Machine-learning estimates for known or invented materials.

[ML-r²SCAN] Nb, Y in dilute solid solution: solution energy relative to the elemental solute = 1.49 eV
[ML-r²SCAN] Ti3Pd5/ZnO (000-1) Schottky junction: interface energy = -1.65 J m⁻²
[ML-r²SCAN] Ca2LaMg2In2 (space group P21212): formation energy per atom = -0.41 eV atom⁻¹
[ML-r2SCAN with HSE06 band edges] YIn3/6H-SiC (0001) Schottky junction (remark: this method failed a lab check): Schottky barrier to the conduction band = 0.99 eV
[ML-r2SCAN+rVV10] cubic TaN (100) on top of Hf2Te (100) (remark: this method failed a lab check): work of separation = 1.81 J m⁻²
[ML-r2SCAN+rVV10 with HSE06 band edges] wurtzite-structured ZnO (11−20)/V (110) interface: Schottky barrier to the conduction band = -0.31 eV
[ML-r²SCAN] crystalline InTc–Al2O3 interface (remark: a learned potential made the glass; this method failed a lab check): effective work function = 4.28 eV
[ML-r2SCAN+rVV10] amorphous Sb42Hf14Te33Se11 (remark: a learned potential made the glass): elastic modulus (E) = 28.5 GPa
[an ML model of the study of a defect (r2SCAN, against HSE06's band edges)] AlTaO4 (space group P2/c), Be on Al's site (remark: further charges may be stable): ΔHf of the defect at EF = E_VBM + Eg/2 in its most favorable growth limit = 0.82 eV
[ML-r²SCAN] Pd6Pt5In (space group Cmmm): estimated Eg = 0.00 eV
[an ML model of the study of a defect (r2SCAN, against HSE06's band edges)] Sr4GeN4 (space group P21/c), oxygen interstitial (remark: further charges may be stable): ΔHf of the defect at EF = E_VBM + Eg/2 in its most favorable growth limit = 2.22 eV
[ML-r²SCAN] K3LiTa2O7 (space group C2221): effective mass of electrons = 1.20 m_e